Learned estimates of DFT results for possibly hypothetical materials (not calculations):

Within ML-r²SCAN, Ti2TaAl5 (space group I4/mmm) is found to have a ΔEf of -0.40 eV atom⁻¹.

Within ML-r²SCAN, LuHfSbO₅ (space group Pna2₁) is found to have a shear modulus μ of 64 GPa.

The O–Se antisite pair in Si₄Mo₆Se₁₁O₃ (space group P2/m) (charge: 0) was studied in ML-r²SCAN+rVV10, where its defect formation energy E_form of a closely spaced antisite pair equals 1.45 eV.

KCdInS₃ (space group Cm) was studied in ML-r²SCAN and r²SCAN+rVV10, where its εs equals 9.0.